compound, space group, method, incompressibility [GPa]
ordered RuSb1.5As0.5, Pm, ML-DFT (r2SCAN), 130